Properties predicted by machine learning for real and hypothetical materials (not first-principles results)

[ML-r²SCAN] a-W22Y78 (remark: a learned potential made the glass; the modulus is about 15% above a fully relaxed glass's): Young's modulus (Y) = 45 GPa
[ML-r²SCAN+rVV10] non-crystalline Zr0.56Bi0.44O1.78 (remark: a learned potential made the glass): Young's modulus (Y) = 83 GPa
[ML-r²SCAN+rVV10] amorphous N61Si39 at 2.624 g/cm³ (remark: a learned potential made the glass): Young's modulus (Y) = 209 GPa
[ML-r²SCAN+rVV10] non-crystalline Ga39Nb36Se25 (remark: a learned potential made the glass): Young's modulus (Y) = 92 GPa
[ML-r²SCAN+rVV10] non-crystalline HfSiAlOxNy (Hf:Si:Al = 79:11:10, O:N = 52:48) (remark: a learned potential made the glass): Young's modulus (Y) = 164 GPa
[ML-r²SCAN+rVV10] amorphous Fe53Y47 oxide (remark: a learned potential made the glass): Young's modulus (Y) = 106 GPa
[ML-r²SCAN+rVV10] amorphous Al49Hf43Mg8 oxynitride with 32% N (remark: a learned potential made the glass): Young's modulus (Y) = 163 GPa
[ML-r²SCAN+rVV10] non-crystalline Si0.72Ge0.15Ti0.09B0.04O1.98 (remark: a learned potential made the glass): Young's modulus (Y) = 58 GPa